All results below come from a machine-learned surrogate that estimates what the named method would give; none is a calculation or measurement. Some random noise has been added.

The ML-DFT-HSE06 data give the attachment energy (one extra neutral interstitial joining a neutral cluster, positive if bound) for the complex formed when the boron interstitial joins a monovacancy with three Al substituted in its first shell in Ge as 4.9 eV.
Property: overall binding energy; system: the dopant-decorated vacancy PInV in diamond cubic Si (Fd-3m) (remark: all defects neutral); ML-DFT-HSE06 value: about 3.4 eV.
When the defect in Ge made by adding a single sulfur interstitial to a dopant-vacancy complex of composition CV is treated with ML-DFT-HSE06, the neutral-interstitial binding energy is 3.6 eV.
If you need the complex binding energy (positive means attraction) for neutral defects for Bi on Ge's site next to interstitial Co in zinc-blende SiGe (F-43m, an ordered alloy), ML-DFT-HSE06 gives -0.2 eV.
As for Ge containing one sodium atom in an interstitial position attached to a vacancy whose nearest neighbours include one S (remark: all defects neutral), the interstitial-to-cluster binding energy with ML-DFT-HSE06 comes out at about 2.3 eV.
Result for a vacancy with one C and two Sn on neighbouring lattice sites in germanium (Ge) (remark: all defects neutral), ML-DFT-HSE06 level, total cluster binding energy: 1.30 eV.
Property: binding energy of the complex (neutral pair from neutral constituents, energy released on pairing); system: Cr on Si's site next to Ti on Si's site in diamond cubic Si (Fd-3m); ML-DFT-HSE06 value: about 1.21 eV.
ML-DFT-HSE06 interstitial trapping energy (energy before capture minus energy after, neutral charge states throughout) for Si containing an extra nickel atom between lattice sites attached to a monovacancy with three S substituted in its first shell: 1.5 eV.
Turning to a dopant-vacancy complex of composition BZn3V in α-germanium, the ML-DFT-HSE06 full dissociation energy (cost of separating the cluster into a vacancy and individual dopants, all neutral) amounts to about 2.56 eV.
The ML-DFT-HSE06 prediction for the Eb for neutral defects (energy cost of separating the pair) of the Cr–B complex (CrGe–BGe) in zinc-blende Si₀.₅Ge₀.₅ (chemically ordered alloy) is -0.05 eV.
ML-DFT-HSE06 puts the binding energy (energy cost of separating the pair) for neutral defects for the iron-antimony pair (Fe_Si–Sb_Si) in zinc-blende SiGe (ordered arrangement of the alloy atoms) at about 1.7 eV.
